In0.25Ga0.75P0.9375Sb0.0625/Ge on Si(001) was studied in ML-HSE06 + spin-orbit coupling (remark: this method failed a lab check), where its valence band offset E_v(first layer) − E_v(second layer) equals -0.83 eV.

an In₀.₃₁₂₅Al₀.₃₇₅Ga₀.₃₁₂₅As₀.₄₃₇₅P₀.₅₆₂₅/Al₀.₁₂₅Ga₀.₈₇₅As₀.₆₂₅P₀.₃₇₅ heterostructure on a (001) In₀.₁₂₅Ga₀.₈₇₅P substrate was studied in ML-HSE06 + spin-orbit coupling (remark: this method failed a lab check), where its valence band offset E_v(first layer) − E_v(second layer) equals -0.14 eV.

Al0.3125Ga0.6875As0.4375P0.5625/Al0.625Ga0.375As0.875Sb0.125 on GaAs(001) was studied in ML-HSE06 + spin-orbit coupling (remark: this method failed a lab check), where its valence band offset E_v(first layer) − E_v(second layer) equals -0.26 eV.

Within ML-HSE06 + spin-orbit coupling, a CdSe/In₀.₈₇₅Ga₀.₁₂₅As₀.₅₆₂₅P₀.₄₃₇₅ heterostructure on a (110) InP substrate (remark: this method failed a lab check) is found to have a valence band offset E_v(first layer) − E_v(second layer) of -0.55 eV.

Within ML-HSE06 + spin-orbit coupling, InP0.9375Sb0.0625/In0.375Al0.3125Ga0.3125As on InP(001) (remark: this method failed a lab check) is found to have a valence band offset E_v(first layer) − E_v(second layer) of -0.13 eV.

Within ML-HSE06 + spin-orbit coupling, an Al₀.₁₂₅Ga₀.₈₇₅As₀.₈₇₅Sb₀.₁₂₅/In₀.₁₂₅Al₀.₈₇₅As₀.₉₃₇₅Sb₀.₀₆₂₅ heterostructure on a (001) GaP₀.₇₅Sb₀.₂₅ substrate (remark: this method failed a lab check) is found to have a valence band offset E_v(first layer) − E_v(second layer) of 0.45 eV.

Within ML-HSE06 + spin-orbit coupling, a Ga₀.₆₈₇₅In₀.₃₁₂₅As/Ga₀.₁₈₇₅Al₀.₈₁₂₅As heterostructure on a (001) In₀.₂₅Al₀.₇₅As substrate (remark: this method failed a lab check) is found to have a valence band offset E_v(first layer) − E_v(second layer) of 0.42 eV.

In0.5Ga0.5As/Hg0.3125Cd0.6875S on InP(110) was studied in ML-HSE06 + spin-orbit coupling (remark: this method failed a lab check), where its valence band offset E_v(first layer) − E_v(second layer) equals 1.06 eV.

Within ML-HSE06 + spin-orbit coupling, an In₀.₄₃₇₅Al₀.₅Ga₀.₀₆₂₅Sb/GaAs heterostructure on a (001) In₀.₂₅Al₀.₇₅Sb substrate (remark: this method failed a lab check) is found to have a valence band offset E_v(first layer) − E_v(second layer) of -0.09 eV.

Si/Si0.8125Ge0.09375Sn0.09375 on Si(110) was studied in ML-HSE06 + spin-orbit coupling (remark: this method failed a lab check), where its valence band offset E_v(first layer) − E_v(second layer) equals -0.51 eV.

Si0.03125Ge0.875Sn0.09375/In0.5Ga0.5As0.875Sb0.125 on In0.625Al0.375As(001) was studied in ML-HSE06 + spin-orbit coupling (remark: this method failed a lab check), where its valence band offset E_v(first layer) − E_v(second layer) equals 0.52 eV.

Al0.875Ga0.125As/InAs0.1875P0.8125 on InP(001) was studied in ML-HSE06 + spin-orbit coupling (remark: this method failed a lab check), where its valence band offset E_v(first layer) − E_v(second layer) equals 0.02 eV.

a Ga₀.₈₇₅In₀.₁₂₅P/AlP heterostructure on a (001) AlSb substrate was studied in ML-HSE06 + spin-orbit coupling (remark: this method failed a lab check), where its valence band offset E_v(first layer) − E_v(second layer) equals 0.47 eV.

Within ML-HSE06 + spin-orbit coupling, a Ga₀.₆₈₇₅In₀.₃₁₂₅Sb/Zn₀.₁₈₇₅Cd₀.₈₁₂₅Se₀.₅₆₂₅Te₀.₄₃₇₅ heterostructure on a (001) ZnTe substrate (remark: this method failed a lab check) is found to have a valence band offset E_v(first layer) − E_v(second layer) of 1.08 eV.

an Al₀.₃₁₂₅In₀.₆₈₇₅As/In₀.₆₈₇₅Al₀.₃₁₂₅As₀.₆₈₇₅P₀.₃₁₂₅ heterostructure on a (110) InP substrate was studied in ML-HSE06 + spin-orbit coupling (remark: this method failed a lab check), where its valence band offset E_v(first layer) − E_v(second layer) equals 0.18 eV.

Within ML-HSE06 + spin-orbit coupling, an In₀.₅Al₀.₀₆₂₅Ga₀.₄₃₇₅As/In₀.₂₅Al₀.₅₆₂₅Ga₀.₁₈₇₅As heterostructure on a (110) InP substrate (remark: this method failed a lab check) is found to have a valence band offset E_v(first layer) − E_v(second layer) of 0.19 eV.